Values estimated by a neural network for known or invented materials:

formula & symmetry & case & functional & result \\
\hline
zirconium vanadium silicide (ZrVSi) & P4/nmm, no. 129 & (001)-oriented surface & ML-BEEF-vdW, on RPBE's structures & ΔE_CO* (BEEF-vdW) -1.96 eV \\
solid solution of nitrogen in aluminum at a temperature of 400 K & - & - & ML-r2SCAN & GB segregation free energy -0.41 eV \\